Estimated by a model fitted to DFT

Formula & Theory & Remark & Work of separation [J/m²] \\
\hline
Mn$_5$Ge$_3$(10$\bar{1}$0)/NiB(010) interface & ML-r2SCAN+rVV10 & - & 2.4 \\
CaZn$_2$P$_2$(0001)/BaZnO$_2$(10$\bar{1}$0) interface & ML-r2SCAN+rVV10 & - & 1.1 \\
Pd(001) on TiSi-ended Ti5Si3(0001) (Mn5Si3 structure) & ML-r2SCAN+rVV10 & this method has passed no lab check, and failed one on pairs that react & 4.4 \\
HoHg(100)/PaN(111) interface & ML-r2SCAN+rVV10 & - & 3 \\
Fm-3m TiN(100) on P63/mmc SrIn2P2(0001) & ML-r2SCAN+rVV10 & this method failed a lab check: work of separation & 1.2 \\
TiTc(110)/Mo$_3$Ga(110) interface & ML-r2SCAN+rVV10 & - & 4.9 \\
PdSb$_2$(111)/MgAg(110) interface & ML-r2SCAN+rVV10 & - & 1.9 \\
Hf$_3$Ge$_2$(110)/ZrS(001) interface & ML-r2SCAN+rVV10 & - & 1.7 \\
Cmce Ga(001) on I4/mmm NbGa3(112) & ML-r2SCAN+rVV10 & - & 1.8 \\
Fm-3m LaTe(100) on P-62m Pd2Si(0001) & ML-r2SCAN+rVV10 & - & 1.8 \\
Pm-3m LuPd(111) on P21/c As2Se3(010) & ML-r2SCAN+rVV10 & this method failed a lab check: work of separation & 2.9 \\
MoB(001)/Be(10$\bar{1}$1) interface & ML-r2SCAN+rVV10 & - & 4.6 \\
Co(0001) on B-terminated aluminium diboride-type MgB$_2$(10$\bar{1}$4) & ML-r2SCAN+rVV10 & this method has passed no lab check, and failed one on pairs that react & 3 \\
Pd(100)/CdP$_2$(010) interface & ML-r2SCAN+rVV10 & this method failed a lab check: work of separation & 2.8 \\
P-6m2 ZrTe(10-10) on P4/mmm MnIr(112) & ML-r2SCAN+rVV10 & - & 1.9 \\
Sr(001) on Y-ended YB2(0001) (aluminium diboride structure) & ML-r2SCAN+rVV10 & this method has passed no lab check, and failed one on pairs that react & 1 \\
NbIr(100)/YOF(0001) interface & ML-r2SCAN+rVV10 & this method failed a lab check: work of separation & 0.9 \\
MnPt(101)/tetragonal YSi$_2$(103) interface & ML-r2SCAN+rVV10 & - & 2.8 \\
C2/m NbAs2(001) on Pm-3m NdCd(111) & ML-r2SCAN+rVV10 & - & 3.3 \\
Hf(0001)/Pt$_3$Si(11$\bar{1}$) interface & ML-r2SCAN+rVV10 & - & 5.4 \\
Nb$_3$B$_2$(100)/FeAl$_6$(001) interface & ML-r2SCAN+rVV10 & - & 3.7 \\
Fm-3m NdTe(100) on P63/mmc Ta2GaC(0001) & ML-r2SCAN+rVV10 & - & 2.2 \\
Pb(111) on thortveitite-type Y$_2$Si$_2$O$_7$(110) & ML-r2SCAN+rVV10 & this method failed a lab check: a work of adhesion's change between two substrates & 0.5 \\
c-BN(110)/CuGaTe$_2$(110) interface & ML-r2SCAN+rVV10 & - & 0.3 \\
Cu(100)/RbPrSe$_2$(10$\bar{1}$1) interface & ML-r2SCAN+rVV10 & this method failed a lab check: work of separation & 0.8 \\
Pnma NiGe(001) on P4/mcc TaTe4(100) & ML-r2SCAN+rVV10 & - & 0.8 \\
Ni(111) on rock salt-type NaCl(110) & ML-r2SCAN+rVV10 & this method failed a lab check: a work of adhesion's change between two substrates & 0.7 \\
NbC(100)/TiRu(111) interface & ML-r2SCAN+rVV10 & - & 3.3 \\
Ti$_3$Ge(110)/ErMg(110) interface & ML-r2SCAN+rVV10 & - & 2.5 \\
VB(010)/CrN(100) interface & ML-r2SCAN+rVV10 & this method failed a lab check: work of separation & 4.6 \\
cubic TaN(100)/BaNiF$_6$(10$\bar{1}$0) interface & ML-r2SCAN+rVV10 & this method failed a lab check: work of separation & 3.4 \\
Fm-3m Pb(110) on P63/mmc Zn(0001) & ML-r2SCAN+rVV10 & - & 0.9 \\